Machine-learning estimates, not calculations

estimated r2SCAN+rVV10 run on hexagonal cadmium(0001)/cubic zinc sulfide (111)A (remark: this method failed a lab check: work of separation) finished: work of separation = 0.68 J/m²
estimated r2SCAN+rVV10 run on hexagonal Pm(0001)/orthorhombic molybdenum diphosphide (010) finished: work of separation = 2.96 J/m²
estimated r2SCAN+rVV10 run on iron(110)–corundum-type gallium oxide (11−20) interface (remark: this method failed a lab check: a work of adhesion's change between two substrates) finished: work of separation = 2.15 J/m²
estimated r2SCAN+rVV10 run on layered lithium niobite (0001)/β-TeO3(01-12) finished: work of separation = 2.52 J/m²
estimated r2SCAN+rVV10 run on tetragonal silver gallium sulfide (103)/spinel magnesium orthogermanate (111) finished: work of separation = 1.59 J/m²
estimated r2SCAN+rVV10 run on Pm-3m ZrIr3(100) on P63/mmc Nb2GaC(0001) finished: work of separation = 6.64 J/m²
estimated r2SCAN+rVV10 run on P63/mmc Tm(0001) on P63mc MgTe(10-10) (remark: this method failed a lab check: work of separation) finished: work of separation = 1.25 J/m²
estimated r2SCAN+rVV10 run on CsCl-type HoHg(110)/orthorhombic barium iodide (001) (remark: this method failed a lab check: work of separation) finished: work of separation = 0.78 J/m²
estimated r2SCAN+rVV10 run on cubic hafnium dodecaboride (110)/hcp lutetium(10-10) finished: work of separation = 5.42 J/m²
estimated r2SCAN+rVV10 run on hexagonal BaAg5(11-21)/orthorhombic Pt2Ge3(100) finished: work of separation = 1.98 J/m²
estimated r2SCAN+rVV10 run on bcc molybdenum(111)/cubic scandium nitride (100) (remark: this method failed a lab check: work of separation) finished: work of separation = 2.2 J/m²
estimated r2SCAN+rVV10 run on fcc copper(111)/tetragonal copper aluminum diselenide (110) (remark: this method failed a lab check: work of separation) finished: work of separation = 1.35 J/m²
estimated r2SCAN+rVV10 run on orthorhombic K2PtS2(001)/rock-salt potassium iodide (110) finished: work of separation = 0.4 J/m²
estimated r2SCAN+rVV10 run on P63/mmc Ru(10-10) on Fm-3m HgF2(100) (remark: this method failed a lab check: work of separation) finished: work of separation = 2.52 J/m²
estimated r2SCAN+rVV10 run on R-3m Sb(0001) on R-3m Bi3Se4(0001) finished: work of separation = 0.39 J/m²
estimated r2SCAN+rVV10 run on tantalum nitride (11-20) [P-62m]/zircon-type zirconium silicate (110) (remark: this method failed a lab check: work of separation) finished: work of separation = 1.18 J/m²